Estimated by a model fitted to DFT

film of TiTc(110) on Mo3B2(110)
functional: surrogate r2SCAN+rVV10
work of separation W_sep: 6.62 J m⁻²

film of ScPt3(110) on Sr2Ru3O10(10-1)
functional: surrogate r2SCAN+rVV10
work of separation W_sep: 3.69 J m⁻²